Machine-learning estimates, not calculations

* WC-type MoP(0001)/cubic ScAl3(111): ML-predicted r2SCAN+rVV10 work of separation 4.2 J/m²